Predictions of a model fitted to DFT:

ML-r2SCAN+rVV10 gives cubic AlNTi₃ in #221 an elastic shear modulus of 59 GPa.

ML-r2SCAN+U+rVV10 gives orthorhombic Ni₄O₆Si in #51 an elastic shear modulus of 93 GPa.

ML-r2SCAN+rVV10 gives AgCdAlSe3 in Cc an elastic shear modulus of 15.7 GPa.

ML-r2SCAN gives rhombohedral Ca₂GeIr₄Zn₃ in #146 an elastic shear modulus of 33.8 GPa.

ML-r2SCAN+rVV10 predicts that monoclinic C₈H₁₆N₂O₂ in #14 has an elastic shear modulus of 6.6 GPa.

ML-PBEsol gives cubic AcTiZn₂ in #225 an elastic shear modulus of 25.8 GPa.

ML-r2SCAN+rVV10 gives monoclinic Al₂GaP₃ in #9 an elastic shear modulus of 52 GPa.

ML-r2SCAN gives Ni4AlGe3 in Pmc21 an elastic shear modulus of 71 GPa.